Surrogate-model predictions

| Crystal | System | Theory | Remark | Ε(+3/+2) referenced to the valence band edge [eV] |
|---|---|---|---|---|
| wurtzite GaN | complex of one Ni atom in an interstitial position and one Si atom in place of a host Ga atom at nearest-neighbour separation | ML-predicted HSE06 | shallow levels aren't counted | 0.19 |